According to ML-r2SCAN, IrInSn [F-43m] has a plasma frequency of 7.12 eV.